Estimates, from a fitted model

In the case of As3Ru, the room-temperature ML-estimated electronic permittivity is 18.7.
In the case of Fe0.84Co0.16Cr2S4 (iron cobalt chromium sulfide), the room-temperature ML-estimated electronic permittivity is 11.1.